Machine-learning estimates for possibly hypothetical materials

When a (110)-oriented surface of SrGa2S4 (strontium gallium sulfide) in Cccm (from the bulk band edges) is calculated with ML-r²SCAN+rVV10, the IP is 6.6 eV.